GaAu$_{5}$Sn$_{2}$ in I4mm
functional: ML-r2SCAN
solar absorptivity of the opaque material: 22.5 %

BeFe$_{9}$Si$_{2}$ in I4/mmm
functional: ML-r2SCAN
solar absorptivity of the opaque material: 38.3 %

Ag$_{6}$Sn$_{6}$BiAsAu$_{6}$ in P4/nmm
functional: ML-r2SCAN
solar absorptivity of the opaque material: 24.0 %

Zn$_{3}$Fe$_{2}$Cu in R$\bar{3}$c
functional: ML-r2SCAN
solar absorptivity of the opaque material: 36.2 %

BeTi$_{5}$Sb$_{2}$ in I4/mcm
functional: ML-r2SCAN
solar absorptivity of the opaque material: 46.4 %

AcFe$_{2}$GeGa in I4mm
functional: ML-r2SCAN
solar absorptivity of the opaque material: 47.3 %

MoRu$_{3}$ in Immm
functional: ML-r2SCAN
solar absorptivity of the opaque material: 26.8 %

Ga$_{4}$Pd$_{4}$Ba$_{3}$ in I$\bar{4}$3m
functional: ML-r2SCAN
solar absorptivity of the opaque material: 42.5 %

TiSc$_{2}$Ca$_{8}$P$_{6}$S in Cmmm
functional: ML-r2SCAN+rVV10
solar absorptivity of the opaque material: 72.0 %

Ru$_{3}$Cu$_{2}$Cr$_{5}$Sc$_{5}$ in R3m
functional: ML-r2SCAN
solar absorptivity of the opaque material: 39.1 %

In$_{2}$CuMg$_{2}$ in C2/m
functional: ML-r2SCAN
solar absorptivity of the opaque material: 20.0 %

AlCaB$_{4}$ in Pbam
functional: ML-r2SCAN
solar absorptivity of the opaque material: 50.6 %